Calculated results with some random noise added

## 4H-SiC (P63mc), Sc on Si's site next to interstitial C
approximate HSE06 results
pair binding energy (Sc_Si(-1) + C_i(+1) → Sc_Si–C_i(0)): 1.13 eV